Surrogate-model predictions

Q: What does ML-estimated r2SCAN+rVV10 give for a Ti(10-10) (P6_3/mmc)/Cs2S(001) (Pnma) junction (remark: this method failed a lab check: work of separation)?
A: The work of separation is 1.16 J m⁻².

Q: What does ML-estimated r2SCAN+rVV10 give for a 4H SiC(0001)B/SrMg2N2(0001) (P-3m1) junction?
A: The work of separation is 2.76 J m⁻².

Task: estimate the ML-estimated r2SCAN+rVV10 result for a CaGe2O5(100) (P-1)/AlP(110) (F-43m) junction.
Answer: work of separation 0.89 J m⁻²

Task: estimate the ML-estimated r2SCAN+rVV10 result for a K(100) (Im-3m)/ZnAs(001) (Pbca) junction (remark: this method failed a lab check: work of separation).
Answer: work of separation 0.83 J m⁻²

Task: estimate the ML-estimated r2SCAN+rVV10 result for Fd-3m LuRh2(100) on P63/mmc C(0001).
Answer: work of separation 0.89 J m⁻²

Q: What does ML-estimated r2SCAN+rVV10 give for a VH2(111) (Fm-3m)/LaTe(100) (Fm-3m) junction?
A: The work of separation is 1.14 J m⁻².

Task: estimate the ML-estimated r2SCAN+rVV10 result for a Ta5B6(010) (Cmmm)/Ca2AsI(10-14) (R-3m) junction (remark: this method failed a lab check: work of separation).
Answer: work of separation 1.38 J m⁻²

Task: estimate the ML-estimated r2SCAN+rVV10 result for a NbTe2(20-1) (C2/m)/NiSb(10-11) (P6_3/mmc) junction.
Answer: work of separation 1.12 J m⁻²

Task: estimate the ML-estimated r2SCAN+rVV10 result for Im-3m W(110) on Fd-3m Si(110) (remark: this method failed a lab check: work of separation).
Answer: work of separation 4.18 J m⁻²

Q: What does ML-estimated r2SCAN+rVV10 give for a NbSe3(10-1) (P2_1/m)/W(110) (Im-3m) junction?
A: The work of separation is 1.83 J m⁻².

Task: estimate the ML-estimated r2SCAN+rVV10 result for a TaNi2(112) (I4/mmm)/Hf(0001) (P6_3/mmc) junction.
Answer: work of separation 4.77 J m⁻²

Q: What does ML-estimated r2SCAN+rVV10 give for B-terminated ReB2(0001) with a CuPd(110) overlayer (remark: this method has passed no lab check, and failed one on pairs that react)?
A: The work of separation is 2.99 J m⁻².

Q: What does ML-estimated r2SCAN+rVV10 give for a CaAg(001) (Cmcm)/Ni2In3(0001) (P-3m1) junction?
A: The work of separation is 2.03 J m⁻².

Q: What does ML-estimated r2SCAN+rVV10 give for a Dy(0001) (P6_3/mmc)/BeO2H2(101) (P2_12_12_1) junction (remark: this method failed a lab check: work of separation)?
A: The work of separation is 1.2 J m⁻².

Task: estimate the ML-estimated r2SCAN+rVV10 result for CuPd(110) on Bi2O3(010) (bismite structure) (remark: this method failed a lab check: a work of adhesion's change between two substrates).
Answer: work of separation 0.91 J m⁻²

Task: estimate the ML-estimated r2SCAN+rVV10 result for Pnma CaTiO3(010) on P-3m1 CaI2(0001).
Answer: work of separation 0.31 J m⁻²

Task: estimate the ML-estimated r2SCAN+rVV10 result for a Zr2InN(0001) (P6_3/mmc)/GaP(100) (F-43m) junction (remark: this method failed a lab check: work of separation).
Answer: work of separation 3.15 J m⁻²

Q: What does ML-estimated r2SCAN+rVV10 give for a Nb3Te(111) (Pm-3n)/CaMg2As2(0001) (P-3m1) junction (remark: this method failed a lab check: work of separation)?
A: The work of separation is 2.25 J m⁻².

Task: estimate the ML-estimated r2SCAN+rVV10 result for a Bi(01-12) (R-3m)/Mg(10-10) (P6_3/mmc) junction.
Answer: work of separation 1.2 J m⁻²

Task: estimate the ML-estimated r2SCAN+rVV10 result for a TmTl(110) (Pm-3m)/TiTc(110) (Pm-3m) junction.
Answer: work of separation 2.99 J m⁻²

Task: estimate the ML-estimated r2SCAN+rVV10 result for YTaO4(010) with a Pt(111) overlayer (remark: this method failed a lab check: a work of adhesion's change between two substrates).
Answer: work of separation 0.87 J m⁻²

Q: What does ML-estimated r2SCAN+rVV10 give for a Li3Sb(110) (Fm-3m)/InS(100) (Pnnm) junction?
A: The work of separation is 0.77 J m⁻².

Task: estimate the ML-estimated r2SCAN+rVV10 result for a Nb2B3(111) (Cmcm)/KCl(100) (Fm-3m) junction (remark: this method failed a lab check: work of separation).
Answer: work of separation 0.63 J m⁻²

Task: estimate the ML-estimated r2SCAN+rVV10 result for a TaP(001) (I4_1md)/CuS(0001) (P6_3/mmc) junction.
Answer: work of separation 3.68 J m⁻²

Q: What does ML-estimated r2SCAN+rVV10 give for a NbN(100) (Fm-3m)/Zr2Ni(110) (I4/mcm) junction?
A: The work of separation is 3.25 J m⁻².

Q: What does ML-estimated r2SCAN+rVV10 give for a TbZn(111) (Pm-3m)/Hf2S(0001) (P6_3/mmc) junction?
A: The work of separation is 3.08 J m⁻².

Task: estimate the ML-estimated r2SCAN+rVV10 result for a Ti3Se4(10-10) (P6_3/m)/YVO4(100) (I4_1/amd) junction (remark: this method failed a lab check: work of separation).
Answer: work of separation 1.28 J m⁻²

Q: What does ML-estimated r2SCAN+rVV10 give for PdSi(111) with a Re(0001) overlayer (remark: this method has passed no lab check, and failed one on pairs that react)?
A: The work of separation is 3.85 J m⁻².

Q: What does ML-estimated r2SCAN+rVV10 give for BaWO4(101) with a Ce(111) overlayer (remark: this method failed a lab check: a work of adhesion's change between two substrates)?
A: The work of separation is 0.84 J m⁻².

Task: estimate the ML-estimated r2SCAN+rVV10 result for ReO3(110) with a NiAl(110) overlayer (remark: this method has passed no lab check, and failed one on pairs that react).
Answer: work of separation 1.22 J m⁻²

Q: What does ML-estimated r2SCAN+rVV10 give for a NbC(100) (Fm-3m)/ZrTe3(001) (P2_1/m) junction?
A: The work of separation is 0.75 J m⁻².

Q: What does ML-estimated r2SCAN+rVV10 give for a Zn3Mo2O9(001) (P2_1/m)/CdSe(11-20) (P6_3mc) junction?
A: The work of separation is 0.72 J m⁻².